These calculated values have been blurred a little, so none is exact

Q: What does approximate HSE06 give for F on O's site next to a vacancy of La in hexagonal La2O3 (P-3m1) (remark: F_O–v_La can rearrange into a lower defect)?
A: The complex binding energy for total charge -4 is 0.29 eV.

Task: estimate the approximate HSE06 result for germanium in place of one silicon atom paired with a chromium atom at an interstitial site in silicon.
Answer: equilibrium binding energy at the valence band's top -0.32 eV

Task: estimate the approximate HSE06 result for an empty Mo lattice site as a nearest neighbour of Se on the S sublattice in bulk 2H-MoS2.
Answer: charge-conserving binding energy for Se_S(0) + v_Mo(0) → Se_S–v_Mo(0) 0.6 eV

Task: estimate the approximate HSE06 result for a single N atom replacing O next to substitutional In on the Hf site in monoclinic HfO2.
Answer: binding energy (positive if they attract) (between neutral defects) 2.21 eV

Task: estimate the approximate HSE06 result for F on the O sublattice as a nearest neighbour of the Si-on-Hf substitution in Hf0.5Zr0.5O2 in hafnia's polar orthorhombic form, with Hf and Zr in alternate (001) planes.
Answer: neutral-state association energy 0.8 eV

Task: estimate the approximate HSE06 result for the 1NN complex of a single B atom replacing Si with the V_N defect in β-Si3N4 (P63/m) (remark: B_Si–v_N(-2) has rearranged away from the named sites).
Answer: fixed-charge binding energy (q = -2) -0.8 eV

Task: estimate the approximate HSE06 result for Al substituting for Ga with a vacancy on the O sublattice as its nearest neighbour in β-Ga2O3.
Answer: binding energy (attraction positive) for Al_Ga(0) + v_O(0) → Al_Ga–v_O(0) -0.18 eV

Task: estimate the approximate HSE06 result for the P-on-Si substitution adjacent to one La atom in place of a host Hf atom in hafnon (HfSiO4).
Answer: charge-conserving binding energy for La_Hf(0) + P_Si(+1) → La_Hf–P_Si(+1) -0.19 eV

Q: What does approximate HSE06 give for a complex of Ga on the Si sublattice and a single Ga atom replacing Si at nearest-neighbour separation in SiGe, ordered as zinc blende (the real alloy is random)?
A: The fixed-charge binding energy for Ga_Si(-1) + Ga_Si(-1) → Ga_Si–Ga_Si(-2) is -0.08 eV.

Q: What does approximate HSE06 give for the O_N-V_Si pair in Si2N2O (Cmc21) (remark: O_N–v_Si can rearrange into a lower defect; the host may rearrange around v_Si(-2); v_Si can rearrange into a lower defect)?
A: The binding energy (attraction positive) for O_N(+1) + v_Si(-2) → O_N–v_Si(-1) is 4.13 eV.

Q: What does approximate HSE06 give for Al at a C site next to S on the C site in C (Fd-3m)?
A: The binding energy associated with Al_C(-1) + S_C(+1) → Al_C–S_C(0) is 0.66 eV.

Q: What does approximate HSE06 give for the S_As-Si_In pair in CuAu-type InGaAs2 (an ordered alloy)?
A: The charge-neutral pair binding energy is -0.91 eV.

Task: estimate the approximate HSE06 result for a complex of silicon at a zirconium site and a fluorine atom at an interstitial site in monoclinic ZrO2 (P21/c) (remark: Si_Zr–F_i can rearrange into a lower defect; the host may rearrange around Si_Zr–F_i(+2); F_i(+1) can rearrange into a lower defect; F_i can rearrange into a lower defect).
Answer: fixed-charge binding energy (q = +2) 0.51 eV

Q: What does approximate HSE06 give for the Be_Ga-Ga_Sb pair in zinc-blende GaSb (remark: Ga_Sb(0) may not be converged)?
A: The reaction energy gain for Be_Ga(-1) + Ga_Sb(0) → Be_Ga–Ga_Sb(-1) is 0.14 eV.

Q: What does approximate HSE06 give for the C_As-V_B pair in cubic BAs (F-43m)?
A: The complex binding energy for total charge -3 is -0.13 eV.

Q: What does approximate HSE06 give for a complex of N in place of one O atom and substitutional Y on the Zr sublattice in zircon, ZrSiO4?
A: The association energy for N_O(+1) + Y_Zr(-1) → N_O–Y_Zr(0) is 0.17 eV.

Q: What does approximate HSE06 give for Zr substituting for Al beside Si on the Al site in sapphire (Al2O3)?
A: The binding energy in the neutral charge state is 2.03 eV.

Q: What does approximate HSE06 give for C on N's site next to interstitial Li in alpha-GaN?
A: The binding energy (positive if they attract) (C_N(0) + Li_i(+1) → C_N–Li_i(+1)) is -0.16 eV.

Q: What does approximate HSE06 give for substitutional Ge on the Al site directly beside Hf at a site normally held by Al in wurtzite AlN (P63mc)?
A: The binding energy of the complex formed via Ge_Al(-1) + Hf_Al(-1) → Ge_Al–Hf_Al(-2) is 1.79 eV.

Q: What does approximate HSE06 give for a single P atom replacing Se and substitutional Re on the W site on neighbouring sites in 2H-WSe2 (P63/mmc) (remark: the donor level of Re_W is probably too deep)?
A: The pair binding energy (P_Se(-1) + Re_W(+1) → P_Se–Re_W(0)) is 0.41 eV.

Task: estimate the approximate HSE06 result for the V_B defect paired with the Be_B substitutional defect at nearest-neighbour distance in bulk hexagonal BN (remark: Be_B–v_B(0) can rearrange into a lower defect; Be_B–v_B(0) has rearranged away from the named sites; Be_B–v_B can rearrange into a lower defect; v_B can rearrange into a lower defect).
Answer: binding energy for all-neutral constituents 2.33 eV

Task: estimate the approximate HSE06 result for the O vacancy beside Si replacing a Zn atom in wurtzite ZnO (remark: Si_Zn–v_O(+4) may not be converged).
Answer: complex binding energy, Si_Zn(+2) + v_O(+2) → Si_Zn–v_O(+4) -1.85 eV

Task: estimate the approximate HSE06 result for the Mg_Ti-V_O pair in anatase TiO2 (I41/amd) (remark: Mg_Ti–v_O(+2) is lower with its parts further apart; the host may rearrange around Mg_Ti–v_O(+2)).
Answer: association energy for Mg_Ti(0) + v_O(+2) → Mg_Ti–v_O(+2) 0.06 eV

Q: What does approximate HSE06 give for a nearest-neighbor pair of a gallium atom occupying an arsenic site and substitutional arsenic on the gallium sublattice in cubic GaAs?
A: The binding energy for As_Ga(0) + Ga_As(-2) → As_Ga–Ga_As(-2) is 1.84 eV.